Estimates, from a fitted model

ML-estimated bandgap [eV]:
Tl2In2SiS6 | 2.59
BiOBr0.1I0.9 | 1.71
Sr2ZnO2Br2 | 3.55
CoGaO3 | 2.10
Ca2AlSbO6 | 4.74
SnAgHgCuO4 | 1.48
Pd(BrO3)2 | 1.83
SmPr(TaO4)2 | 4.53